Estimates, from a fitted model

compound | ML-estimated total thermal conductivity [W/(m K)]
Ag$_3$BiS$_3$ = 0.284
Mn$_2$Se$_7$ = 1.83
orthorhombic PbClI (space group No. 62) = 0.485
Rb3S4 (space group C2/m) = 0.92
K6ZnO4 = 1.70
MgSnAs$_2$ = 5.6
ScZnSb = 21.6
tellane = 4.76
InSnTe$_3$ = 0.56
TaI5 = 0.69
Ag$_2$SiS$_3$ = 0.274
Ge2Se5Sb2 = 0.64
Dy$_3$AlTeSe$_3$I$_{10}$ = 0.465
Ta$_2$SeS$_6$ = 3.45
As$_{11}$EuFe$_2$Y$_3$Zn$_9$ = 2.00
Li0.2Rb0.8YF4 = 2.05
Ca$_{2.958}$Mn$_{0.003}$Bi$_{0.0059}$Fe$_{0.0931}$Al$_{1.94}$Si$_3$O$_{12}$ = 7.1
LiNd0.9Lu0.1F4 = 3.46
FeAsAgS$_3$ = 0.77
Cd$_5$As$_3$S$_{12}$F = 0.82
LaRh$_3$S$_6$ = 2.55
cubic Hf$_3$Ni$_3$O$_4$ (space group No. 220) = 6.9
GdFeS$_3$ = 1.63
cubic SrHf$_{0.35}$Ti$_{0.65}$O$_3$ (space group No. 221) = 6.1
HoPdBr$_7$ = 1.03
Nd0.01Y0.99VO4 = 9.4
CoMnSeO$_6$ = 3.52
Ca$_2$Mn$_7$In$_2$P$_8$ = 3.15
TbYb$_3$TeSe$_5$ = 0.93
LaSbS3 = 0.79
Ca$_4$LaBi$_6$B$_3$O$_{19}$ = 1.11
YbMg$_2$As$_2$ = 3.57